These calculated values have been blurred a little, so none is exact.

Density functional theory with approximate r2SCAN+rVV10 with HSE06 band edges puts the valence offset (film less substrate) for the foordite SnNb2O6(100)/orthorhombic Si2N2O(100) heterojunction at 2.6 eV.
Based on approximate HSE06, the transition level below conduction band (-2/-3) for a vacant Mo site paired with W on the Mo site (Va_{Mo}–W_{Mo}) in 2H-molybdenum(IV) sulfide (P63/mmc) (remark: W_Mo–v_Mo(-3) may not be converged) is estimated at about 0.3 eV.
Property: shift of the electron barrier; system: Sn at film void site 2 (neighbors Ti ×1, Si ×6) in a-Ti0.50Si0.50/Si contact stack sample #4; approximate r2SCAN (VASP, relaxed, spin orbit: False) value: 0.2 eV.
The short answer is that the approximate HSE06 binding energy (positive if they attract) (between neutral defects) for a Fe interstitial paired with substitutional Ga (Fe_{i}–Ga_{Si}) in Si (elemental silicon) is 1.1 eV.
For the Ag impurity in Ni at T = 700 K, the approximate r2SCAN segregation energy at the deepest site is about -0.81 eV.
Note that the approximate HSE06 partition energy (inside Ge less inside Si) for interstitial H at the Ge/Si(111) interface (1.95×10¹⁴ cm⁻²) is -0.10 eV.
Method: approximate r2SCAN; property: conduction band offset (Al0.5Ga0.5As less GaAs); structure: the Al0.5Ga0.5As/GaAs(001) interface; value: about 0.18 eV.
The approximate r2SCAN+rVV10 with HSE06 band edges result for the valence offset (film less substrate) of the cubic PbS(100)/hexagonal WSe2(0001) heterojunction is 0.6 eV.
Method: approximate PBE0; property: transition level above valence band (-1/-2); structure: In on the Ga site paired with C on the O site (In_{Ga}–C_{O}) in monoclinic gallia; value: 4.48 eV.
